- CuZn(110) on HfSiO4(101) (zircon structure): ML-r²SCAN+rVV10 equilibrium interfacial distance d0 2.35 Å
- CuAu(101) on TaSi2(0001): ML-r²SCAN+rVV10 equilibrium interfacial distance d0 2.09 Å
- Bi(0001) on YAlO3(100): ML-r²SCAN+rVV10 equilibrium interfacial distance d0 2.61 Å
- Ti(0001) on NbC(001): ML-r²SCAN+rVV10 equilibrium interfacial distance d0 1.54 Å
- Cr(110) on BaSO4(100) (baryte structure): ML-r²SCAN+rVV10 equilibrium interfacial distance d0 1.75 Å
- Bi(0001) on In2O3(01−12) (corundum structure): ML-r²SCAN+rVV10 equilibrium interfacial distance d0 2.21 Å
- Pd(001) on Pd2Si(0001) (Fe2P structure): ML-r²SCAN+rVV10 equilibrium interfacial distance d0 1.65 Å
- Cd(0001) on C-terminated Ti3AlC(111): ML-r²SCAN+rVV10 equilibrium interfacial distance d0 1.87 Å
- Nb(110) on rutile-type GeO2(101): ML-r²SCAN+rVV10 equilibrium interfacial distance d0 1.21 Å
- Hf(0001) on rutile-type TiO2(101): ML-r²SCAN+rVV10 equilibrium interfacial distance d0 1.14 Å
- Sr(001) on Mg2SiO4(100) (olivine structure): ML-r²SCAN+rVV10 equilibrium interfacial distance d0 1.92 Å
- TiAl(101) on ZnTiO3(10−14): ML-r²SCAN+rVV10 equilibrium interfacial distance d0 1.12 Å
- Y(0001) on ThO2(111) (fluorite structure): ML-r²SCAN+rVV10 equilibrium interfacial distance d0 1.89 Å
- Sb(0001) on LaScO3(010): ML-r²SCAN+rVV10 equilibrium interfacial distance d0 1.88 Å
- Sn(100) on Bi2O3(−101): ML-r²SCAN+rVV10 equilibrium interfacial distance d0 2.46 Å
- CuAu(101) on β-gallia-type Al2O3(100): ML-r²SCAN+rVV10 equilibrium interfacial distance d0 2.64 Å
- AgMg(110) on Sr-ended SrHfO3(010) (orthorhombic perovskite structure): ML-r²SCAN+rVV10 equilibrium interfacial distance d0 2.65 Å
- Pb(111) on La2O3(0001) (A-type sesquioxide structure): ML-r²SCAN+rVV10 equilibrium interfacial distance d0 2.85 Å
- Sb(0001) on BaO-ended BaSnO3(001) (cubic perovskite structure): ML-r²SCAN+rVV10 equilibrium interfacial distance d0 3.14 Å
- Mo(110) on N-terminated tungsten carbide-type TaN(0001): ML-r²SCAN+rVV10 equilibrium interfacial distance d0 1.51 Å
- Sn(100) on BaO-terminated BaSnO3(001): ML-r²SCAN+rVV10 equilibrium interfacial distance d0 2.79 Å
- AgMg(110) on α-cristobalite-type SiO2(111): ML-r²SCAN+rVV10 equilibrium interfacial distance d0 1.73 Å
- Cu(001) on B-ended HfB2(0001) (aluminium diboride structure): ML-r²SCAN+rVV10 equilibrium interfacial distance d0 1.78 Å
- Ca(111) on TaB(101): ML-r²SCAN+rVV10 equilibrium interfacial distance d0 2.16 Å
- Ir(001) on W2B(101): ML-r²SCAN+rVV10 equilibrium interfacial distance d0 1.81 Å
- AgMg(110) on NaF(110): ML-r²SCAN+rVV10 equilibrium interfacial distance d0 2.33 Å
- Ta(110) on WO3(010): ML-r²SCAN+rVV10 equilibrium interfacial distance d0 0.94 Å
- Ta(110) on WSi2(110): ML-r²SCAN+rVV10 equilibrium interfacial distance d0 2.18 Å
- Ga(010) on LaOBr(001): ML-r²SCAN+rVV10 equilibrium interfacial distance d0 3.37 Å
- Ir(001) on SrHfO3(001): ML-r²SCAN+rVV10 equilibrium interfacial distance d0 1.75 Å
- Ta(110) on SrF2(110): ML-r²SCAN+rVV10 equilibrium interfacial distance d0 2.35 Å
- Cd(0001) on MgAl2O4(001): ML-r²SCAN+rVV10 equilibrium interfacial distance d0 3.07 Å